Values estimated by a neural network (not calculations):

ML-HSE06 + SOC gives Al0.125Ga0.875P/AlAs0.5625P0.4375 on GaP(001) (remark: this method failed a lab check) a conduction band offset E_c(AlAs0.5625P0.4375) − E_c(Al0.125Ga0.875P) of -0.50 eV.
ML-HSE06 + SOC gives the In0.375Ga0.625As0.3125P0.6875/Al0.5625Ga0.4375As0.75P0.25 heterojunction, strained to GaAs (001) (remark: this method failed a lab check) a conduction band offset E_c(Al0.5625Ga0.4375As0.75P0.25) − E_c(In0.375Ga0.625As0.3125P0.6875) of 0.17 eV.
ML-HSE06 + SOC gives the In0.5Ga0.5As0.0625Sb0.9375/In0.0625Al0.625Ga0.3125As0.1875Sb0.8125 heterojunction, strained to InAs (001) (remark: this method failed a lab check) a conduction band offset E_c(In0.0625Al0.625Ga0.3125As0.1875Sb0.8125) − E_c(In0.5Ga0.5As0.0625Sb0.9375) of 0.57 eV.
ML-HSE06 + SOC predicts that the In0.5Al0.5As0.125P0.875/Al0.9375In0.0625P heterojunction, strained to GaAs (001) (remark: this method failed a lab check) has a conduction band offset E_c(In0.0625Al0.9375P) − E_c(In0.5Al0.5As0.125P0.875) of -0.41 eV.
ML-HSE06 + SOC gives the Ga0.5In0.5P/In0.6875Ga0.3125As0.125P0.875 heterojunction, strained to InP (001) (remark: this method failed a lab check) a conduction band offset E_c(In0.6875Ga0.3125As0.125P0.875) − E_c(In0.5Ga0.5P) of -0.18 eV.
ML-HSE06 + SOC gives In0.3125Al0.6875As0.1875P0.8125/GaAs0.75P0.25 on InP(001) (remark: this method failed a lab check) a conduction band offset E_c(GaAs0.75P0.25) − E_c(In0.3125Al0.6875As0.1875P0.8125) of -0.18 eV.
ML-HSE06 + SOC predicts that the Al0.3125In0.6875P/In0.8125Al0.0625Ga0.125As0.5P0.5 heterojunction, strained to InP (001) (remark: this method failed a lab check) has a conduction band offset E_c(In0.8125Al0.0625Ga0.125As0.5P0.5) − E_c(In0.6875Al0.3125P) of -0.55 eV.
ML-HSE06 + SOC gives the GaSb0.4375As0.5625/Ga0.625In0.375As heterojunction, strained to InP (001) (remark: this method failed a lab check) a conduction band offset E_c(In0.375Ga0.625As) − E_c(GaAs0.5625Sb0.4375) of -0.40 eV.